Machine-learning estimates, not calculations

We ran estimated r2SCAN+rVV10 on InBr(010) with a ZrN(100) overlayer (remark: this method failed a lab check: work of separation) and found that its interface separation energy is 1 J/m^2.